Calculated results with some random noise added

Crystal; Space group; Case; Method; Remark; Result
MgO; Fm-3m; N on O's site; approximate HSE06; -; transition level above valence band (+3/+1) -0.03 eV
zinc-blende InP; F-43m; O on P's site next to a vacancy of In; approximate HSE06; O_P–v_In can rearrange into a lower defect; transition level above valence band (0/-1) 0.41 eV
bixbyite In2O3; Ia-3; Zn on In's site next to a vacancy of In; approximate HSE06; "the host may rearrange around Zn_In–v_In(+2); the host may rearrange around Zn_In–v_In(+1)"; transition level above valence band (+2/+1) 0.78 eV
4H-silicon carbide; P6₃mc, hexagonal; phosphorus substitutional on carbon adjacent to a magnesium substitutional on silicon (P_C–Mg_Si); approximate HSE06; -; transition level above valence band (+1/0) 0.06 eV
2H-tungsten disulphide; -; tungsten vacancy defect adjacent to a rhenium substitutional on tungsten (v_W–Re_W); approximate HSE06; -; transition level above valence band (-1/-2) 0.6 eV
alpha-aluminium oxide; -; germanium substitutional on aluminum adjacent to a gallium substitutional on aluminum (Ge_Al–Ga_Al); approximate HSE06; -; transition level above valence band (+1/-1) 5.44 eV
HfSiO₄ (hafnium orthosilicate); I4₁/amd, tetragonal; oxygen divacancy (v_O–v_O); approximate HSE06; -; transition level above valence band (0/-2) 6.55 eV
zinc-blende GaP; F-43m; vacancy of P next to interstitial H; approximate HSE06; v_P–H_i can rearrange into a lower defect; transition level above valence band (+2/0) -0.09 eV
o-hafnium dioxide; Pca2₁, orthorhombic; interstitial hydrogen adjacent to a titanium substitutional on hafnium (Hᵢ–Ti_Hf); approximate HSE06; "some electrons of Ti_Hf–H_i(-6) may be the host's own; Ti_Hf–H_i(-6) may not be converged"; transition level above valence band (-3/-6) 5.56 eV
zinc-blende GeSi; F4̄3m, cubic; gallium substitutional on silicon adjacent to a gallium substitutional on silicon (Ga_Si–Ga_Si), an ordered alloy; approximate HSE06; -; transition level above valence band (-1/-2) 0.26 eV
zinc-blende ZnS; F4̄3m, cubic; sodium substitutional on zinc adjacent to a silver substitutional on zinc (Na_Zn–Ag_Zn); approximate HSE06; -; transition level above valence band (-1/-2) 1.51 eV
rhombohedral lanthanum aluminum oxide; R3̄c, rhombohedral; interstitial hydrogen adjacent to interstitial hydrogen (Hᵢ–Hᵢ); approximate HSE06; -; transition level above valence band (+2/0) 3.44 eV
rutile stannic oxide; P4₂/mnm, tetragonal; interstitial hydrogen adjacent to a nitrogen substitutional on oxygen (Hᵢ–N_O); approximate HSE06; -; transition level above valence band (+1/0) 0.52 eV
alpha-quartz silicon dioxide; P3₂21, trigonal; oxygen vacancy defect adjacent to a carbon substitutional on oxygen (v_O–C_O); approximate HSE06; "the host may rearrange around C_O–v_O(+4); C_O–v_O(+4) may not be converged; C_O–v_O(+2) has rearranged away from the named sites; the host may rearrange around C_O–v_O(+2); a lower state of C_O–v_O(+2) may be missing; C_O–v_O(+2) may not be converged"; transition level above valence band (+4/+2) 0.2 eV
monoclinic zirconium oxide; P2₁/c, monoclinic; zirconium vacancy defect adjacent to a fluorine substitutional on oxygen (v_Zr–F_O); approximate HSE06; "the host may rearrange around F_O–v_Zr(0); F_O–v_Zr can rearrange into a lower defect"; transition level above valence band (0/-3) 1.89 eV
wurtzite GaN; P63mc; S on N's site next to a vacancy of Ga; approximate HSE06; S_N–v_Ga can rearrange into a lower defect; transition level above valence band (0/-1) 1.86 eV
wurtzite aluminum nitride; -; nitrogen vacancy defect adjacent to a zinc substitutional on aluminum (v_N–Zn_Al); approximate HSE06; -; transition level above valence band (-1/-2) 5.67 eV
HfZrO₄ (HZO); Pc, monoclinic; tantalum substitutional on hafnium adjacent to an aluminum substitutional on zirconium (Ta_Hf–Al_Zr), an ordered alloy; approximate HSE06; -; transition level above valence band (-1/-2) 5.46 eV
zinc-blende gallium(III) arsenide; F4̄3m, cubic; gallium vacancy defect adjacent to a beryllium substitutional on gallium (v_Ga–Be_Ga); approximate HSE06; Be_Ga–v_Ga can rearrange into a lower defect; transition level above valence band (-3/-4) 1.38 eV
zinc-blende cadmium telluride; -; indium substitutional on cadmium adjacent to a gallium substitutional on cadmium (In_Cd–Ga_Cd); approximate HSE06; -; transition level above valence band (+2/0) 1.49 eV
molybdenite (molybdenum(IV) sulfide); P6₃/mmc, hexagonal; fluorine substitutional on sulfur adjacent to a chlorine substitutional on sulfur (F_S–Cl_S); approximate HSE06; -; transition level above valence band (+1/0) 0.81 eV
C; Fd-3m; B on C's site next to interstitial H; approximate HSE06; -; transition level above valence band (-1/-2) 4.72 eV
cubic Y2O3; Ia-3; Zr on Y's site next to interstitial O; approximate HSE06; -; transition level above valence band (+1/-1) 2.33 eV
diamond cubic silicon; -; substitutional bismuth dopant adjacent to a substitutional gold dopant (Bi_Si–Au_Si); approximate HSE06; at or just beyond a band edge in HSE06; transition level above valence band (+2/+1) -0.14 eV